formula, symmetry, theory, bulk modulus B [GPa]
HfZrSnO6, "P2_1/c, No. 14", ML-r2SCAN+rVV10, 195